| Compound | Symmetry | Theory | Remark | Result |
|---|---|---|---|---|
| amorphous Si56N28Co16 at 2.253 g/cm³ | - | ML-r2SCAN+rVV10 | a learned potential made the glass | formation energy -0.37 eV/atom |
| two-layer BiTeO₄(OH) slab | - | ML-r2SCAN+rVV10 | this method failed a lab check | work of separation 0.431 J/m² |
| Al₂MnSe₃Te | #4 | ML-HSE | - | electronic permittivity 5.58 |
| Ni₂Pd₅Sc | #139 | ML-r²SCAN | - | resistivity at 300 K 13.6 μΩ cm |
| amorphous Al₀.₈₅P₀.₁₅O₁.₆₅ | - | ML-r2SCAN+rVV10 | a learned potential made the glass | formation energy -3.08 eV/atom |
| monolayer BiOCl on Cu(110) | - | ML-r2SCAN+rVV10 with HSE06 band edges | this method failed a lab check | electron barrier -0.43 eV |
| Li₃TaO₄(010)/NaN₃(011̄2) stack | - | ML-r2SCAN+rVV10 with HSE06 band edges | - | valence offset (film less substrate) -0.85 eV |
| Ba₇Ge₂HfN₁₂W₂ | #166 | ML-r²SCAN | - | hole mass 1.71 m_e |
| GeNZr₂ | #194 | ML-r2SCANh | - | formation energy -1.32 eV/atom |
| CrPd₂Pt₃ | #164 | ML-r²SCAN | - | bulk modulus 215 GPa |
| MgTe(112̄0)/YFeO₃(001) stack | - | ML-r2SCAN+rVV10 with HSE06 band edges | - | valence offset (film less substrate) 1.62 eV |
| GaSn3Se6 | Immm | ML-r2SCAN+rVV10 | - | shear modulus 19.5 GPa |